Q: What does ML-r2SCAN+rVV10 give for the silver ruthenium chloride Ag3RuCl6 in C2/m, #12?
A: The estimated band gap is 0.4 eV.

Q: What does ML-r2SCAN with HSE06 band edges give for the interface between ScRe2 and Si(001), with interfacial Se (remark: this method failed a lab check)?
A: The electron barrier is 0.2 eV.

Task: estimate the ML-r2SCAN+rVV10 with HSE06 band edges result for Fm-3m Co2MnSn(110) on Immm Rb2PtS2(011) (remark: this method failed a lab check).
Answer: electron barrier 1.0 eV

Task: estimate the ML-r2SCAN meta-GGA result for the lanthanum magnesium titanium oxide La2MgTiO6 in R-3, #148.
Answer: mean lattice thermal conductivity with one isotope of each element at 300 K by the Boltzmann equation in r2SCAN 2.7 W/(m K)